Surrogate-model predictions

trigonal TiSe2(0001)/tetragonal TiAlN2(001) [rock salt (100)] stack by estimated r2SCAN+rVV10 => ideal work of separation (W_sep) 1.64 J m⁻²
orthorhombic CaSO4(100)/zircon-type GdVO4(100) stack by estimated r2SCAN+rVV10 => ideal work of separation (W_sep) 1.22 J m⁻²
B2 TiRe(111)/cubic Pd3Sn(111) stack by estimated r2SCAN+rVV10 => ideal work of separation (W_sep) 3.74 J m⁻²
R-3 Mo3Te4(01-12) on Pm-3n V3Sb(110) by estimated r2SCAN+rVV10 => ideal work of separation (W_sep) 3.46 J m⁻²
Fddd TiGe2(111) on Pmmn Ag3Sn(100) by estimated r2SCAN+rVV10 => ideal work of separation (W_sep) 1.2 J m⁻²
cubic YB12(111)/body-centered tetragonal In(101) stack by estimated r2SCAN+rVV10 => ideal work of separation (W_sep) 1.61 J m⁻²
cubic BP(110)/half-Heusler DyNiSb(110) stack by estimated r2SCAN+rVV10 => ideal work of separation (W_sep) 2.04 J m⁻²
bcc W(110)/monoclinic ScTaO4(110) stack by estimated r2SCAN+rVV10 (remark: this method failed a lab check: work of separation) => ideal work of separation (W_sep) 1.41 J m⁻²
TaN(10-10) (P-6m2)/cubic GaAs(110) stack by estimated r2SCAN+rVV10 (remark: this method failed a lab check: work of separation) => ideal work of separation (W_sep) 0.49 J m⁻²
Pm-3m HoMg(100) on I4/mmm ZrH2(112) by estimated r2SCAN+rVV10 => ideal work of separation (W_sep) 2.28 J m⁻²
I4/mmm In(101) on P63/mmc Ti2AlN(10-10) by estimated r2SCAN+rVV10 => ideal work of separation (W_sep) 1.7 J m⁻²
thortveitite-type In2Si2O7(010)/cubic CeO2(111) stack by estimated r2SCAN+rVV10 => ideal work of separation (W_sep) 1.16 J m⁻²
tetragonal TiAl(110)/CaCu5-type YCo5(11-21) stack by estimated r2SCAN+rVV10 => ideal work of separation (W_sep) 4.03 J m⁻²
monoclinic Ti8Se3(001)/monoclinic ZrTe3(001) stack by estimated r2SCAN+rVV10 => ideal work of separation (W_sep) 1.81 J m⁻²
Pbcn Rh2O3(010) on P63/mmc LiO(11-20) by estimated r2SCAN+rVV10 => ideal work of separation (W_sep) 2.29 J m⁻²
Pna21 ZnCl2(010) on P4/nmm BiOBr(001) by estimated r2SCAN+rVV10 => ideal work of separation (W_sep) 0.19 J m⁻²
cubic TaC(100)/rhombohedral B(01-12) stack by estimated r2SCAN+rVV10 (remark: this method failed a lab check: work of separation) => ideal work of separation (W_sep) 2.35 J m⁻²
V-terminated 211 MAX-structured V2AlC(0001) covered by Al(001) by estimated r2SCAN+rVV10 (remark: this method has passed no lab check, and failed one on pairs that react) => separation work 4.26 J m⁻²
cubic GeTe(100)/tetragonal CdSiAs2(101) stack by estimated r2SCAN+rVV10 => ideal work of separation (W_sep) 0.38 J m⁻²
P63/mmc Ho(0001) on P6/mmm LaCu2(10-11) by estimated r2SCAN+rVV10 => ideal work of separation (W_sep) 2.4 J m⁻²
orthorhombic SrRuO3(100)/tetragonal FePt(001) stack by estimated r2SCAN+rVV10 => ideal work of separation (W_sep) 2.51 J m⁻²
TiSi2(001) (Cmcm)/M'-GdTaO4(11-1) stack by estimated r2SCAN+rVV10 (remark: this method failed a lab check: work of separation) => ideal work of separation (W_sep) 1.02 J m⁻²
Cmc21 WP2(111) on Fm-3m BaF2(111) by estimated r2SCAN+rVV10 (remark: this method failed a lab check: work of separation) => ideal work of separation (W_sep) 0.76 J m⁻²
hexagonal Ru7B3(10-10)/α2-Ti3Al(10-10) stack by estimated r2SCAN+rVV10 => ideal work of separation (W_sep) 5.84 J m⁻²